## Al8In9Ga4Cu3 (Pmmn)
ML-DFT (r2SCAN) results
cohesive energy: 3.01 eV/atom

## Cu3Se (I-43d)
ML-r2SCAN+rVV10 results
cohesive energy: 3.76 eV/atom

## NbP (P63/mmc)
ML-DFT (r2SCAN) results
cohesive energy: 5.91 eV/atom

## CdInGaB₂O₇ (P-1)
ML-DFT (r2SCAN) results
cohesive energy: 5.37 eV/atom

## Ti₆GaAl₅ (P2/m)
ML-DFT (r2SCAN) results
cohesive energy: 4.51 eV/atom

## Cs₅KLiI₄Br₃ (Cmcm)
ML-r2SCAN+rVV10 results
cohesive energy: 3.00 eV/atom

## CrTaS4 (P2/m)
ML-r2SCAN+rVV10 results
cohesive energy: 5.10 eV/atom

## Co2YGe (Fm-3m)
ML-DFT (r2SCAN) results
cohesive energy: 4.63 eV/atom

## Cs₂BaAs₂O₇ (C2/m)
ML-DFT (r2SCAN) results
cohesive energy: 4.44 eV/atom

## Ho6BiS3N9 (R-3)
ML-r2SCAN+rVV10 results
cohesive energy: 5.86 eV/atom

## Y5Ni2Se2 (Cmce)
ML-DFT (r2SCAN) results
cohesive energy: 4.95 eV/atom

## Sn₇Ge₈Se₁₇ (P-1)
ML-r2SCAN+rVV10 results
cohesive energy: 3.56 eV/atom

## LaBiAs2 (P4/mmm)
ML-r2SCAN+rVV10 results
cohesive energy: 4.00 eV/atom

## Pd2Cs5Mo2C6 (R3m)
ML-r2SCAN+rVV10 results
cohesive energy: 4.75 eV/atom

## O₉H₂₄B₂N₂ (P2/c)
ML-r2SCAN+rVV10 results
cohesive energy: 3.79 eV/atom

## HfMg3BeB15 (Pm)
ML-DFT (r2SCAN) results
cohesive energy: 5.56 eV/atom

## Cu8Zn3ZrSn4Te8Se8 (Imm2)
ML-r2SCAN+rVV10 results
cohesive energy: 3.51 eV/atom

## SrCl2 (Pnma)
ML-DFT (r2SCAN) results
cohesive energy: 4.26 eV/atom

## YMg₂ScTe₂I₆ (I4/mmm)
ML-r2SCAN+rVV10 results
cohesive energy: 3.44 eV/atom

## Ru₂TiGa (Fm-3m)
ML-DFT (r2SCAN) results
cohesive energy: 5.71 eV/atom

## ZrMoN₂ (Pnma)
ML-DFT (r2SCAN) results
cohesive energy: 6.50 eV/atom

## LaAu₂ZnGe (I-4m2)
ML-DFT (r2SCAN) results
cohesive energy: 3.85 eV/atom

## Pd2Pt8In (C2/m)
ML-DFT (r2SCAN) results
cohesive energy: 5.29 eV/atom

## Pb₁₃Sn₃ (Amm2)
ML-DFT (r2SCAN) results
cohesive energy: 2.77 eV/atom

## Ti₆Bi₂Sb (Cmmm)
ML-DFT (r2SCAN) results
cohesive energy: 4.20 eV/atom

## SrSi₄ (Cmcm)
ML-DFT (r2SCAN) results
cohesive energy: 4.20 eV/atom

## Cu3VTeO3 (R3m)
ML-DFT (r2SCAN) results
cohesive energy: 4.54 eV/atom

## CrF₂ (P4₂/mnm)
ML-DFT (r2SCAN) results
cohesive energy: 4.46 eV/atom

## La₆Bi₂Te₃Se (C2/m)
ML-r2SCAN+rVV10 results
cohesive energy: 5.15 eV/atom

## Sr₂TeHCl (Immm)
ML-r2SCAN+rVV10 results
cohesive energy: 3.83 eV/atom

## Ba₃Au₂Ga₂O₅ (I2₁3)
ML-DFT (r2SCAN) results
cohesive energy: 4.78 eV/atom

## ZnCO3·5H2O (P-1)
ML-r2SCAN+rVV10 results
cohesive energy: 3.98 eV/atom